These calculated values have been blurred a little, so none is exact

According to approximate HSE06, F on S's site next to P on S's site in 2H-MoS2 (P63/mmc) has a binding energy at E_F = the valence band's top of 0.64 eV.
According to approximate HSE06, the Ga_Hf-Si_Hf pair in Hf0.5Zr0.5O2 in hafnia's polar orthorhombic form, with Hf and Zr in alternate (001) planes (remark: some electrons of Ga_Hf–Si_Hf(-3) may be the host's own; some electrons of Ga_Hf(-3) may be the host's own; the host may rearrange around Ga_Hf(-3); some electrons of Si_Hf(-2) may be the host's own) has a binding energy (Fermi level at the conduction band's bottom) of -0.51 eV.
According to approximate r2SCAN, the -1 state of F atom at an interstitial site in BN (zinc-blende) (remark: r2SCAN's barrier changed by -0.42 eV from the smaller supercell to the larger, so it may not be converged in the cell's size) has a migration barrier (in all three dimensions) of 1.14 eV.
At the approximate HSE06 level, substitutional Sr on the Hf sublattice paired with Ti replacing a Hf atom in monoclinic HfO2 (P21/c) (remark: the host may rearrange around Sr_Hf–Ti_Hf(0); the host may rearrange around Sr_Hf(0)) shows a binding energy, neutral complex from neutral partners of 0.86 eV.